Properties predicted by machine learning for known or invented materials (not first-principles results).

| formula | symmetry | theory | static relative permittivity |
|---|---|---|---|
| CeGaCr2S6 | P21/m | ML-r2SCAN and PBEsol+U | 15 |
| monoclinic Lu4MnS7 | C2/m, no. 12 | ML-r2SCAN meta-GGA | 22 |